Estimates for ideal, clean interfaces

According to estimated r2SCAN+rVV10, C2/m AlNbO4(110) on I-42d CuGaS2(101) has a work of interfacial separation of 0.49 J/m².
According to estimated r2SCAN+rVV10, a La2O2Te(101) [I4/mmm]/Tb2O2Te(101) [I4/mmm] stack has a work of interfacial separation of 1.91 J/m².
At the estimated r2SCAN+rVV10 level, C2/m MnPS3(001) on Fm-3m CaF2(111) shows a work of interfacial separation of 0.25 J/m².
According to estimated r2SCAN+rVV10, a RuO2(110) [P42/mnm]/FeNi3(100) [Pm-3m] stack has a work of interfacial separation of 3.08 J/m².